{"compound": "MgZn2O3", "space_group": "P61", "method": "ML-r²SCAN", "direction-averaged coefficient of linear thermal expansion (CLTE) at 300 K [10⁻⁶/K]": 4.1}
{"compound": "a-SiO2/AgO_x/a-HfO2 (10.9×10¹⁴ Ag atoms/cm² in the interlayer)", "method": "ML-r²SCAN", "remark": "a learned potential made the glass; this method failed a lab check; the HfO2 is largely crystalline", "ΔVth [V]": -0.945}
{"compound": "Mn5Pd4Pt", "space_group": "Pmmm", "method": "ML-r²SCAN", "enthalpy of formation [eV/atom]": -0.57}
{"compound": "orthorhombic SiS2(010)/tetragonal InGaSb2(001) [zincblende (100)] junction", "method": "ML-r2SCAN+rVV10", "remark": "this method failed a lab check", "interfacial work of separation [J m-2]": 0.18}